Surrogate-model predictions

crystal & functional & remark & W_sep [J/m2] \\
\hline
Hf (0001) on CaWO4 (001) & estimated r2SCAN+rVV10 & this method failed a lab check: a work of adhesion's change between two substrates & 2.2 \\
Imm2 Cu2GeTe3(010) on Pnma FeB(110) & estimated r2SCAN+rVV10 & - & 1.3 \\
film of PrPt2 (100) [Fd-3m] on YI3 (0001) [R-3] & estimated r2SCAN+rVV10 & this method failed a lab check: work of separation & 0.6 \\
Be (0001) on LiCl (110) & estimated r2SCAN+rVV10 & this method failed a lab check: a work of adhesion's change between two substrates & 0.3 \\
film of BaAg5 (11-21) [P6/mmm] on Nb3B4 (001) [Immm] & estimated r2SCAN+rVV10 & - & 2.5 \\
film of SmRh (100) [Pm-3m] on Y3TaO7 (010) [C2221] & estimated r2SCAN+rVV10 & this method failed a lab check: work of separation & 1.8 \\
RuAl(110) on PtSi(111) (MnP structure) & estimated r2SCAN+rVV10 & this method has passed no lab check, and failed one on pairs that react & 3.6 \\
film of Cr (110) [Im-3m] on Cu2ZnSiTe4 (110) [I-42m] & estimated r2SCAN+rVV10 & this method failed a lab check: work of separation & 2 \\
film of Ta3Al2C (100) [P4132] on CaMoO4 (001) [I41/a] & estimated r2SCAN+rVV10 & this method failed a lab check: work of separation & 1.7 \\
film of Cr3C2 (001) [Pnma] on Sr2Ru3O10 (10-1) [C2/m] & estimated r2SCAN+rVV10 & - & 4.4 \\
Fm-3m Pt(111) on I4/mcm Mo5Ge3(110) & estimated r2SCAN+rVV10 & - & 4.7 \\
film of VN (100) [Fm-3m] on CaAg (001) [Cmcm] & estimated r2SCAN+rVV10 & - & 1.4 \\
film of HfRu (100) [Pm-3m] on Y2BiO2 (101) [I4/mmm] & estimated r2SCAN+rVV10 & - & 2.2 \\
film of RuB2 (110) [Pmmn] on YSi2 (10-10) [P6/mmm] & estimated r2SCAN+rVV10 & - & 2.4 \\
film of TiSe2 (0001) [P-3m1] on Co2MnAl (100) [Fm-3m] & estimated r2SCAN+rVV10 & - & 1.7 \\
Pd(001) on TiB(101) (FeB structure) & estimated r2SCAN+rVV10 & this method has passed no lab check, and failed one on pairs that react & 4.5 \\
Sc (0001) on Ta-terminated Ta2N (0001) & estimated r2SCAN+rVV10 & this method has passed no lab check, and failed one on pairs that react & 3.9 \\
film of Cr2AlC (0001) [P63/mmc] on LaPt2 (111) [Fd-3m] & estimated r2SCAN+rVV10 & - & 3.4 \\
film of Li (100) [Im-3m] on SrCuAs (10-12) [P63/mmc] & estimated r2SCAN+rVV10 & this method failed a lab check: work of separation & 1.1 \\
film of PrSF (001) [P4/nmm] on YCuS2 (100) [Pnma] & estimated r2SCAN+rVV10 & - & 0.8 \\
film of YSF (0001) [P63/mmc] on BaSnO3 (100) [Pm-3m] & estimated r2SCAN+rVV10 & - & 1.6 \\
R-3m Bi(01-12) on Cmcm CaTi2O4(001) & estimated r2SCAN+rVV10 & - & 1.2 \\
I4/mcm Hf2Si(211) on I4/mmm TiGa3(001) & estimated r2SCAN+rVV10 & - & 3.3 \\
film of ScNiSb (110) [F-43m] on Sr2GeSe4 (010) [Ama2] & estimated r2SCAN+rVV10 & - & 1 \\